NiCuO2 (P4/mmm), (112) surface, from the bulk band edges | ML-r2SCAN | IP: 5.03 eV
monoclinic Zr(PO4)F(110) surface (C2/m, #12), from the bulk band edges | ML-r2SCAN | IP: 9.21 eV
trigonal BaSr2MgSi2O8(0001) surface (P-3m1, #164), from the bulk band edges | ML-HSE06 | IP: 6.09 eV
monoclinic RaB2S4(001) surface (Cc, #9), from the bulk band edges | ML-HSE06 | IP: 6.22 eV
rhombohedral K3Cr(OH)6(01-12) surface (R-3c, #167), from the bulk band edges | ML-HSE06 | IP: 4.15 eV
Y2Hf2Ga4O13 (P4/mmm), (100) surface, from the bulk band edges | ML-HSE06 | IP: 7.53 eV
orthorhombic dipotassium chromate(021) surface (Cmcm, #63), from the bulk band edges | ML-HSE06 | IP: 6.81 eV
orthorhombic Rb5OBrCl2(121) surface (Immm, #71), from the bulk band edges | ML-r2SCAN | IP: 2.37 eV
pyrochlore samarium dititanate(100) surface, from the bulk band edges | ML-HSE06 (remark: 4f levels left out) | IP: 7.10 eV
Cs3BAs2 (C2/c), (110) surface, from the bulk band edges | ML-r²SCAN+rVV10 | IP: 2.76 eV
orthorhombic Y2Ca2O5(100) surface (Pnma, #62), from the bulk band edges | ML-r2SCAN | IP: 4.72 eV
monoclinic BaMg3Si2Se8(001) surface (P21/m, #11), from the bulk band edges | ML-r2SCAN | IP: 5.22 eV
orthorhombic potassium vanadium trioxide(010) surface (Pbcm, #57), from the bulk band edges | ML-r2SCAN | IP: 7.09 eV
monoclinic LaAmI4(10-1) surface (C2/c, #15), from the bulk band edges | ML-HSE06 | IP: 4.24 eV
rhombohedral Sn3Ir2Se3(11-20) surface (R-3, #148), from the bulk band edges | ML-r2SCAN | IP: 4.58 eV
SrMg2N2 (P-3m1), (10-11) surface, from the bulk band edges | ML-HSE06 | IP: 3.22 eV